La3Pt8Cu (space group #160)
functional: ML-r2SCAN
plasma frequency: 3.24 eV

YNiSi (space group #62)
functional: ML-r2SCAN
plasma energy in r2SCAN: 3.43 eV

RbPt4Sn12 (space group #204)
functional: ML-r2SCAN
plasma frequency: 3.18 eV

Mg3Sc9Se8S4 (space group #107)
functional: ML-r2SCAN
plasma frequency: 3.42 eV

Ra2RhN2 (space group #12)
functional: ML-r2SCAN
plasma frequency: 1.88 eV

SrNi2Pt (space group R-3m)
functional: ML-r2SCAN
plasma frequency: 3.32 eV

Ba6La2Sc3CoSi10 (space group Imm2)
functional: ML-r2SCAN
plasma frequency: 1.18 eV

Zr2B2N (space group #166)
functional: ML-r2SCAN
plasma frequency: 5.51 eV

NiAuSn2 (space group #164)
functional: ML-r2SCAN
plasma frequency: 6.59 eV

LaTiGaRh (space group #99)
functional: ML-r2SCAN
plasma frequency: 3.24 eV

Ca2OGe3 (space group #8)
functional: ML-r2SCAN
plasma frequency: 2.68 eV

Hf2PdGa (space group #8)
functional: ML-r2SCAN
plasma frequency: 3.25 eV

KTiCd5 (space group #11)
functional: ML-r2SCAN
plasma energy in r2SCAN: 2.59 eV

ThCo (space group #221)
functional: ML-r2SCAN
plasma frequency: 5.37 eV

Y4MgSe5 (space group I4/m)
functional: ML-r2SCAN
plasma frequency: 4.14 eV

BaAg2VSeS3 (space group #1)
functional: ML-r2SCAN
plasma frequency: 0.38 eV